Estimates, from a fitted model

# ML-estimated volume per atom V₀ [Å³]; ML-estimated formation enthalpy [eV/atom]; ML-estimated bulk modulus [GPa]
InV3O9: 15.79, -2.23, 32.5
TmAsSe₄: 25.6, -0.87, 38.4
AsCF₂NO₂: 14.61, -1.18, 10.5
Li2CrH4: 8.47, -0.26, 32.9
ScCa₃B₃O₉: 11.48, -3.27, 101
K₂CoSiS₄: 24.5, -1.14, 29.5
CaNbSi: 21.6, -0.49, 73
Ba₃Cl₈: 28.3, -2.42, 29.3
B₂S₆O₂₁: 12.52, -1.51, 20.2
GeCrO₄: 9.53, -2.03, 211
Rb₄P₃Pd₃O₁₂: 17.32, -2.06, 30.1
NiH₄C₃S₃Cl: 14.61, -0.13, 14.9
Sn₂BAs: 22.0, 0.03, 81
BaBe₂Ge₂O₇: 12.19, -2.65, 96
Na₆ZnSi₂ (C2/m, #12): 26.3, -0.11, 22.4
K₂H₂W₂Br₂N₃: 19.35, -0.74, 26.8
CS₄Br₂: 25.2, 0.08, 10.1
Cl0.04Br0.96: 33.3, -0.07, 8.2
Na2HgGeTe4: 30.3, -0.50, 22.1
Ga3Pt3.5Ni1.5: 14.00, -0.55, 194
Nd4Re6O19: 12.46, -2.46, 159
TaTe₂H₆Cl₃O₂: 17.89, -0.92, 13.5
AsBaC₂O₉: 14.09, -1.79, 39.6
Ti₈C₂₀O₁₉: 13.42, -1.38, 39.7